Estimates, from a fitted model

# ML-estimated band gap [electronvolts]; ML-estimated melting point [kelvin]; ML-estimated shear modulus [GPa]; ML-estimated Debye temperature Θ_D [kelvins]; ML-estimated volume per atom [Å³]
Cu1.755Li0.195Zn1.1Ge0.96Se4 | 1.41 1100 26.6 264 22
Cu₁.₄₄Zn₀.₅₆O | 1.93 1300 21.0 251 12.5
LiLa2Se4N16 | 3.25 720 13.5 249 17.7
AgKF2 | 4.14 840 13.5 233 17.0
Ba₀.₉Ca₂.₁Fe₂TeO₉ | 2.16 1700 67 480 12.5
Cu₁.₆₃Ag₀.₃₇ZnSnS₄ | 1.48 1200 27.6 293 20
PbBiO₁.₉₂F₀.₀₈Cl (Cmcm) | 2.61 1000 23.4 193 19.4
F₂Xe₀.₉₅Sr₀.₀₅ | 3.99 420 7.0 143 22
Ca₂Ag₂MgGeSb₄ | 0.53 1100 23.5 226 26
CrSbS₄ (P4₂/mnm) | 0.97 1000 25.7 272 20
RuSe₁.₉₄S₀.₀₆ | 0.90 1700 100 404 17.3
Gd₁.₈Ga₀.₂GeBr₂ | 0.70 1300 19.1 196 29
K₃LaI₆ | 3.91 830 5.3 116 46
Cs₂MnP₂Se₆ | 2.16 910 8.4 140 31
AgScBaSe₃ | 1.75 1500 27.8 227 25
Co₂ReO₄ (Fd-3m) | 1.63 1600 56 397 10.7
AgZnAsO3 | 2.82 940 20.6 254 14.5
Ca3GaP3 (Pnma) | 1.48 1600 34.5 383 23
Bi₀.₈₈Y₀.₁₂VO₄ (I4₁/amd) | 2.72 1300 35.5 315 14.0
Zn3Cu2PS4Cl7 | 2.64 720 13.8 236 22
LiIn2BiSCl8 | 3.06 650 10.5 178 26
Ag₂Fe₃S₄ (C2/c) | 0.81 1200 20.9 237 18.7
GeZrTe3 | 0.42 1200 18.1 187 29
K₂H₂INO₄ | 3.66 580 8.4 203 16.2
Ge₀.₉Sn₀.₁Te | 0.62 820 18.9 206 28
ScBr₂.₄I₀.₆ | 3.34 980 9.8 154 32
KYSiSe₄ | 2.72 1200 13.4 196 28
BaLaAgTe₂.₉O₀.₁ | 1.65 1400 19.3 171 33
Ag₁.₉₈Fe₀.₀₂ZrF₂Se₂O₆ | 2.90 870 22.0 262 14.0
BaGdCu₀.₂₅Ag₀.₇₅Se₃ | 2.01 1500 25.9 208 27
InSbHgS | 0.42 900 17.4 170 29
Ce(AlS2)3 | 2.39 1600 26.7 335 21